Machine-learning estimates, not calculations

## Pb (001)/MoO₂ (1̄01)
estimated r2SCAN+rVV10 results
remark: this method has passed no lab check, and failed one on pairs that react
work of separation: 0.6 J/m²

## film of tetragonal MoO₂ (100) on hexagonal YCu₅ (101̄0)
estimated r2SCAN+rVV10 results
work of separation: 2.5 J/m²

## Pnma Ni2Si(001) on I4/mmm NbGa3(101)
estimated r2SCAN+rVV10 results
work of separation: 3.8 J/m²

## film of tetragonal TaO₂ (100) on monoclinic SrAl₄O₇ (110)
estimated r2SCAN+rVV10 results
remark: this method failed a lab check: work of separation
work of separation: 2.2 J/m²

## C2/c Cu6Sn5(001) on Cmc21 Gd3GaO6(110)
estimated r2SCAN+rVV10 results
remark: this method failed a lab check: work of separation
work of separation: 0.9 J/m²

## Pt (001)/NiGe (111)
estimated r2SCAN+rVV10 results
remark: this method has passed no lab check, and failed one on pairs that react
work of separation: 4 J/m²

## I-43m Ca4Al6O13(100) on R-3m RbLaS2(10-14)
estimated r2SCAN+rVV10 results
work of separation: 1 J/m²

## film of cubic Laves phase PrPt₂ (111) on tetragonal TiAl (001)
estimated r2SCAN+rVV10 results
work of separation: 3.8 J/m²

## film of bcc Na (110) on cubic C (111)
estimated r2SCAN+rVV10 results
remark: this method failed a lab check: work of separation
work of separation: 1.6 J/m²

## film of orthorhombic YGe₃ (010) on cubic Cu₃TaS₄ (100)
estimated r2SCAN+rVV10 results
remark: this method failed a lab check: work of separation
work of separation: 1.9 J/m²

## P6/mmm LaZn5(0001) on P63/mmc Ti2AlN(0001)
estimated r2SCAN+rVV10 results
work of separation: 3.9 J/m²

## film of cubic SrTl (110) on hexagonal MoN (112̄0)
estimated r2SCAN+rVV10 results
work of separation: 2 J/m²